Surrogate-model predictions

With surrogate HSE06 hybrid DFT, we obtain for a pair made of a zirconium-for-silicon substitution and a calcium-for-silicon substitution in β-trisilicon tetranitride a complex binding energy ((Ca_{Si}–Zr_{Si})^• formed from Ca_{Si}^• + Zr_{Si}^×, positive means attraction) of 0.44 eV. With ML-HSE06 hybrid DFT, we obtain for a pair made of a rhenium-for-zinc substitution and a lithium-for-zinc substitution in wurtzite zinc monoxide [P63mc] a complex binding energy ((Li_{Zn}–Re_{Zn})^× formed from Li_{Zn}′ + Re_{Zn}^•, positive means attraction) of 0.58 eV. Calculations on a pair made of vanadium on a lattice site and carbon on a lattice site in diamond cubic elemental silicon [Fd-3m] with estimated HSE06 hybrid DFT yield a complex binding energy ((C_{Si}–vanadium_{Si})^× formed from C_{Si}^× + vanadium_{Si}^×, positive means attraction) of 0.47 eV. With ML-estimated HSE06 hybrid DFT, we obtain for a pair made of a phosphorus-for-silicon substitution and a lutetium-for-silicon substitution in α-quartz silicon(IV) oxide a complex binding energy ((Lu_{Si}–P_{Si})^× formed from Lu_{Si}′ + P_{Si}^•, positive means attraction) of 1.57 eV. Calculations on Al on Ga's site next to P on Ga's site in zinc-blende GaAs [F-43m] with surrogate HSE06 hybrid DFT yield a complex binding energy ((Al_{Ga}–P_{Ga})^•• formed from Al_{Ga}^× + P_{Ga}^••, positive means attraction) of -0.01 eV. Calculations on a pair made of nitrogen in an interstitial position and a selenium-for-oxygen substitution in baddeleyite-type hafnium(IV) oxide with estimated HSE06 hybrid DFT yield a complex binding energy (Fermi level in the middle of the gap, positive means attraction) of 0.28 eV. With ML-predicted HSE06 hybrid DFT, we obtain for S on O's site next to interstitial Cr in β-Ga2O3 [C2/m] a complex binding energy ((S_{O}–Cr_{i})^••• formed from S_{O}^× + Cr_{i}^•••, positive means attraction) of -0.01 eV. Calculations on a pair made of fluorine in an interstitial position and palladium on a lattice site in carbon [Fd-3m] with estimated HSE06 hybrid DFT yield a complex binding energy (Fermi level at the conduction band minimum, positive means attraction) of -0.46 eV.